{"formula": "monoclinic ThCsSe2F", "sg": "P21/m, monoclinic", "case": "Cs diffusing interstitially, ion charge: 1, path: the easiest", "xc": "ML-HSE06 on a learned potential's paths", "E_m [eV]": 0.17}
{"formula": "Ge(100)/Pd3P interface", "xc": "ML-r2SCAN meta-GGA", "interface energy [J m-2]": 0.39}
{"formula": "tetragonal palladium beryllium sulfide (PdBe15S16)", "sg": "I-42m, tetragonal", "xc": "ML-HSE06 hybrid DFT", "estimated band gap [eV]": 1.49}
{"formula": "Ni3Os/amorphous Al2O3 stack", "xc": "ML-r2SCAN meta-GGA", "remark": "a learned potential made the glass; this method failed a lab check", "effective work function [eV]": 4.40}
{"formula": "hexagonal MnPu6GeSe4", "sg": "P6/mmm, hexagonal", "xc": "ML-r2SCAN+rVV10", "estimated band gap [eV]": 0.00}
{"formula": "rhombohedral BaSnF6(10-10) grown on rhombohedral CsICl2(01-12)", "xc": "ML-r2SCAN+rVV10", "remark": "this method failed a lab check", "interface separation energy [J m-2]": 0.30}
{"formula": "melt-quenched amorphous (Al0.56B0.44)2O3", "xc": "ML-r2SCAN+rVV10", "remark": "a learned potential made the glass", "formation energy E_f [eV per atom]": -2.90}
{"formula": "cubic intermetallic Ti3Co2Re10Mo5", "sg": "Fm-3m, cubic", "xc": "ML-HSE06 hybrid DFT", "estimated band gap [eV]": 0.00}
{"formula": "amorphous In19As12Hf69", "xc": "ML-r2SCAN+rVV10", "remark": "a learned potential made the glass", "formation energy E_f [eV per atom]": -0.27}
{"formula": "monoclinic strontium magnesium bismuth selenide (Sr2MgBi2Se6)", "sg": "C2/c, monoclinic", "xc": "ML-HSE06+D3", "formation energy per atom [eV per atom]": -1.25}
{"formula": "tetragonal MoZr8Si7O32", "sg": "I-4, tetragonal", "xc": "ML-PBE0", "formation energy per atom [eV per atom]": -3.19}
{"formula": "Mo3Au/amorphous ZrO2 stack", "xc": "ML-r2SCAN meta-GGA", "remark": "a learned potential made the glass; this method failed a lab check", "effective work function [eV]": 4.18}
{"formula": "melt-quenched amorphous B15.9W12.8Li5.9O65.3", "xc": "ML-r2SCAN with HSE06's shift", "remark": "a learned potential made the glass; this method failed a lab check", "estimated band gap energy by the Tauc method [eV]": 4.45}
{"formula": "triclinic intermetallic Ag2AuSn2", "sg": "P-1, triclinic", "xc": "ML-r2SCAN meta-GGA", "estimated band gap [eV]": 0.00}
{"formula": "InP0.6875As0.3125–In0.25Al0.75As0.25Sb0.75 heterointerface (substrate: InP(001))", "xc": "ML-HSE06+SOC", "remark": "this method failed a lab check", "conduction-band edge of In0.25Al0.75As0.25Sb0.75 above that of InAs0.3125P0.6875 [eV]": 0.77}
{"formula": "trigonal intermetallic Ti12Cu2Zn7(0001) surface", "sg": "P-3, trigonal", "xc": "ML-r2SCAN meta-GGA", "DFT-r2SCAN adsorption energy of atomic nitrogen [eV]": -3.06}